1. LaTb$_3$Cd$_2$Cu$_4$O$_{12}$ [No. 2]: ML-DFT-r2SCAN bulk modulus B 141 GPa
2. La$_2$CoNi$_3$Al$_4$ [No. 115], one nickel and one cobalt atom with their lattice sites swapped, charge: 0: ML-DFT-r2SCAN antisite pair formation energy (nearby sites) -0.2 eV